Surrogate-model predictions

Q: What does surrogate r2SCAN+rVV10 give for FeAl$_6$(001) [Cmcm] with a TiAl$_3$(101) [I4/mmm] overlayer?
A: The work of separation is 3.24 J/m².

Task: estimate the surrogate r2SCAN+rVV10 result for I4/mcm CuAl2(211) on Pnnm PtGe2(110).
Answer: work of separation 1.75 J/m²